Estimates for ideal, clean interfaces

At the surrogate r2SCAN+rVV10 level, Ta (110) (Im3̄m) on top of Pt₂Ge (101̄1) (P6̄2m) shows a separation work of 4.74 J m-2.